# Neural-network predictions for materials that may not exist (not calculations)

According to ML-r²SCAN shifted to the HSE06 gap with spin–orbit coupling, triclinic Sr3Ca3Y2Al12O27 [P-1] has an onset of direct absorption at 1 per μm of 6.00 eV. According to ML-r²SCAN shifted to the HSE06 gap, Ba2AcAlO5 [I4/mcm] has an onset of direct absorption at 1 per μm of 5.51 eV. At the ML-r²SCAN+rVV10 shifted to the HSE06 gap level, triclinic C2H4La2O4 [P-1] shows an onset of direct absorption at 1 per μm of 5.96 eV. According to ML-r²SCAN shifted to the HSE06 gap, ZrCuVO4(OH) [Pnma] has an onset of direct absorption at 1 per μm of 3.48 eV. At the ML-r²SCAN+rVV10 shifted to the HSE06 gap level, triclinic Ge11H21GdN6 [P-1] shows an onset of direct absorption at 1 per μm of 3.40 eV. At the ML-r²SCAN shifted to the HSE06 gap with spin–orbit coupling level, orthorhombic Be3Zn9Te2Se5S5 [Imm2] shows an onset of direct absorption at 1 per μm of 2.74 eV. At the ML-r²SCAN shifted to the HSE06 gap level, RbHgNbF6 [P-31c] shows an onset of direct absorption at 1 per μm of 3.37 eV. According to ML-r²SCAN+U shifted to the HSE06 gap, Zn3CrO6 [R-3] has an onset of direct absorption at 1 per μm of 1.86 eV. According to ML-r²SCAN+U shifted to the HSE06 gap, monoclinic LaCoTeO6 [Cc] has an onset of direct absorption at 1 per μm of 4.20 eV. According to ML-r²SCAN shifted to the HSE06 gap, hexagonal K3LuSi2O7 [P63/mmc] has an onset of direct absorption at 1 per μm of 6.32 eV. According to ML-r²SCAN+U shifted to the HSE06 gap, cubic SrCu3Ge4O12 [Im-3] has an onset of direct absorption at 1 per μm of 4.01 eV. According to ML-r²SCAN+rVV10 shifted to the HSE06 gap, CSeO3ClF3 [P21/c] has an onset of direct absorption at 1 per μm of 5.47 eV. According to ML-r²SCAN+rVV10 shifted to the HSE06 gap, monoclinic Rb2Mg2Te3 [C2/c] has an onset of direct absorption at 1 per μm of 3.23 eV. According to ML-r²SCAN+rVV10 shifted to the HSE06 gap, monoclinic TbCoSc6I12 [Pc] has an onset of direct absorption at 1 per μm of 1.11 eV. According to ML-r²SCAN+U shifted to the HSE06 gap, monoclinic BaBe(SeO4)2 [C2/m] has an onset of direct absorption at 1 per μm of 6.49 eV. At the ML-r²SCAN shifted to the HSE06 gap level, monoclinic Ti2NiPtGe2 [Pm] shows an onset of direct absorption at 1 per μm of 1.54 eV. According to ML-r²SCAN+U+rVV10 shifted to the HSE06 gap, rhombohedral K3CrBr6 [R-3c] has an onset of direct absorption at 1 per μm of 3.46 eV. According to ML-r²SCAN+rVV10 shifted to the HSE06 gap, triclinic NbP3O10 [P-1] has an onset of direct absorption at 1 per μm of 4.72 eV. At the ML-r²SCAN+U shifted to the HSE06 gap level, trigonal SrMn(SO4)2 [P321] shows an onset of direct absorption at 1 per μm of 6.99 eV. According to ML-r²SCAN+U+rVV10 shifted to the HSE06 gap, triclinic Mn(H3AsO4)2(H2AsO4)2 [P-1] has an onset of direct absorption at 1 per μm of 4.97 eV. According to ML-r²SCAN shifted to the HSE06 gap, Ti(IO3)4 [P-1] has an onset of direct absorption at 1 per μm of 3.99 eV. According to ML-r²SCAN shifted to the HSE06 gap, rhombohedral KCa3IrO6 [R-3c] has an onset of direct absorption at 1 per μm of 1.45 eV. According to ML-r²SCAN shifted to the HSE06 gap with spin–orbit coupling, Ca2YAgS4 [P2/m] has an onset of direct absorption at 1 per μm of 3.06 eV. According to ML-r²SCAN shifted to the HSE06 gap, triclinic CdAg4F6 [P1] has an onset of direct absorption at 1 per μm of 2.54 eV.